Surrogate-model predictions

crystal	theory	remark	work of separation [J/m2]
P63/mmc Re(10-10) on F-43m BN(110)	ML-estimated r2SCAN+rVV10	this method failed a lab check: work of separation	2.23
Pbam Bi2Al4O9(001) on P42/nmc Zn3P2(001)	ML-estimated r2SCAN+rVV10	-	0.71
P63/mmc AuSn(10-11) on Pnma Ir2Si(001)	ML-estimated r2SCAN+rVV10	-	2.56
Hf(101̄1) grown on Zr₅Al₃C(101̄0)	ML-estimated r2SCAN+rVV10	-	3.28
P-3m1 Co2AlSi2(01-11) on Fm-3m CsF(100)	ML-estimated r2SCAN+rVV10	this method failed a lab check: work of separation	0.34
Mo₂GaC(0001) grown on TiGe₂(111)	ML-estimated r2SCAN+rVV10	-	3.85
PtCoO₂(0001) grown on GeSe(100)	ML-estimated r2SCAN+rVV10	this method failed a lab check: work of separation	3.14
SiTe₂(101̄0) grown on Co₂FeAl(110)	ML-estimated r2SCAN+rVV10	-	2.11
β-W(111) grown on PbF₂(111)	ML-estimated r2SCAN+rVV10	this method failed a lab check: work of separation	1.74
NbRu(101) grown on cubic GeTe(100)	ML-estimated r2SCAN+rVV10	this method failed a lab check: work of separation	2.47
HfB₂(101̄1) grown on cubic NbN(100)	ML-estimated r2SCAN+rVV10	-	2.68
Ti₈Se₃(001) grown on Sc₂C(011̄1)	ML-estimated r2SCAN+rVV10	-	2.33